Surrogate-model predictions

crystal; theory; remark; work of separation [J/m²]
CuAu(001) on top of YCo5(10-10); ML-estimated r²SCAN+rVV10; -; 3.77
Rb2Se(110) on top of CaF2(110); ML-estimated r²SCAN+rVV10; -; 0.66
Ti3Al(0001) on top of tetragonal PbTiO3(100); ML-estimated r²SCAN+rVV10; this method failed a lab check: work of separation; 2.88
Ag(111) on top of InS(010); ML-estimated r²SCAN+rVV10; this method failed a lab check: work of separation; 1.06
Fm-3m Co(110) on Fm-3m Al(100); ML-estimated r²SCAN+rVV10; -; 4.15
CrB(111) on top of ThNi2(10-11); ML-estimated r²SCAN+rVV10; -; 3.72
SnTe(100) on top of CaS(100); ML-estimated r²SCAN+rVV10; -; 0.37
Na(110) on top of Cr3C2(001); ML-estimated r²SCAN+rVV10; -; 1.17
P63/mmc Tb(0001) on P63/mmc Ta2AlC(0001); ML-estimated r²SCAN+rVV10; -; 3.59
Pt(001)/TiB(210) (FeB structure) interface; ML-estimated r²SCAN+rVV10; this method has passed no lab check, and failed one on pairs that react; 5.36
WN(10-10) on top of Nb2O5(100); ML-estimated r²SCAN+rVV10; this method failed a lab check: work of separation; 1.04
CrO2(100) on top of RuB2(100); ML-estimated r²SCAN+rVV10; -; 2.63